## amorphous Si82Sn18 oxide
ML-r2SCAN+rVV10 results
remark: a learned potential made the glass
Young's modulus: 67 GPa